Surrogate-model predictions

monoclinic HfO2, vacancy-mediated N_O (V_O partner) carrying total charge -1 by ML-estimated r2SCAN → diffusion barrier 3.06 eV
wurtzite AlN, potassium replacing an aluminum atom next to oxygen on the nitrogen site by ML-HSE06 → binding energy (attraction positive) for K_Al(0) + O_N(+1) → K_Al–O_N(+1) 1.48 eV
4H-SiC (P63mc), substitutional As on the C sublattice beside an Al atom occupying a C site by ML-HSE06 (remark: shallow levels aren't counted) → (+2/+1) level measured from the valence band maximum 0.58 eV
monoclinic ZrO2, Ca_Zr-Cu_Zr pair by ML-HSE06 → binding energy (positive if they attract) (Ca_Zr(0) + Cu_Zr(-1) → Ca_Zr–Cu_Zr(-1)) 1.22 eV
germanium, Mn_i defect in the first coordination shell of C at a site normally held by Ge by ML-estimated HSE06 → binding energy of the pair in charge state +2 0.12 eV
rutile TiO2, one Ca atom in place of a host Ti atom in the first coordination shell of Ca substituting for Ti by ML-estimated HSE06 (remark: shallow levels aren't counted) → 0/-2 charge-state transition energy above the VBM 0.6 eV
molybdenite (MoS2) (P63/mmc), complex of copper on the molybdenum site and yttrium at a molybdenum site by surrogate HSE06 → binding energy evaluated at the valence band's top 0.83 eV
Al2O3, +2 state of interstitial Ge atoms, θ-phase by surrogate r2SCAN → kinetic barrier to long-range diffusion 0.84 eV
zinc-blende ZnS (F-43m), nearest-neighbour configuration of Se occupying one S site and a single Mn interstitial by ML-estimated HSE06 (remark: shallow levels aren't counted) → 0/-1 thermodynamic level (from VBM) 3.23 eV
SiO2 (P3221), Cu on interstitial sites carrying total charge 0, α-quartz by surrogate r2SCAN → migration barrier 0.09 eV
diamond (C), interstitial Co adjacent to one Co atom in an interstitial position by surrogate HSE06 (remark: shallow levels aren't counted) → +2/+1 level relative to the VBM 2.26 eV
La2O3 (P-3m1), K substituting La and migrating via a La vacancy with charge -5, hexagonal by estimated HSE06 → migration barrier 1.71 eV
HfZrO4 (Pc), complex of an In_Hf substitution and an O_i interstitial, an ordered alloy by ML-predicted HSE06 → fixed-charge binding energy for In_Hf(0) + O_i(+2) → In_Hf–O_i(+2) 0.66 eV
MgO (Fm-3m), migration of interstitial Ag, rock-salt, charge 0 by ML-r2SCAN → migration energy 0.28 eV
In2O3 (Ia-3), Lu migration by the vacancy mechanism, bixbyite, on In's site, paired with a vacancy of In, charge -3 by surrogate HSE06 → migration barrier 2.51 eV
WS2, Cd_i [+2], bulk 2H by ML-HSE06 → migration energy 0.71 eV
zinc-blende GaAs (F-43m), complex of a silicon atom occupying an arsenic site and a lithium interstitial by estimated HSE06 → binding energy (positive if they attract) (between neutral defects) 1.72 eV
silicon, complex of boron substituting for silicon and a chlorine atom at an interstitial site by estimated HSE06 → neutral binding energy 1.84 eV
β-Ga2O3, nearest-neighbour pair of Te at a site normally held by O and In at a site normally held by Ga by estimated HSE06 → complex binding energy with E_F at mid-gap -0.04 eV
CdTe (F-43m), interstitial Pd in charge state +1, zinc-blende by ML-predicted HSE06 → diffusion barrier 0.42 eV
alpha-GaN, Sn_Ga-Ti_Ga complex by ML-predicted HSE06 → binding energy (attraction positive) for Sn_Ga(+1) + Ti_Ga(0) → Sn_Ga–Ti_Ga(+1) 0.05 eV
rutile GeO2, single Cu interstitial adjacent to interstitial C by ML-HSE06 (remark: shallow levels aren't counted) → ε(+1/0) − E_V 3.46 eV
litharge-type SnO, interstitial Cr with charge 0 by ML-r2SCAN → kinetic barrier to long-range diffusion 0.88 eV
wurtzite BeO (P63mc), interstitial H atom with Si substituting for O as its nearest neighbour by ML-estimated HSE06 → complex binding energy for total charge +7 -2.31 eV